Estimated by a model fitted to DFT

We ran ML-estimated r2SCAN+rVV10 on a tetragonal Nb<sub>3</sub>Si<sub>2</sub> (110)/orthorhombic Sr<sub>2</sub>Nb<sub>2</sub>O<sub>7</sub> (010) junction (remark: this method failed a lab check: work of separation) and found that its work of interfacial separation is 1.28 J/m2.
We ran ML-estimated r2SCAN+rVV10 on I41md NbP(001) on Cmcm BaZnOS(010) (remark: this method failed a lab check: work of separation) and found that its work of interfacial separation is 1.42 J/m2.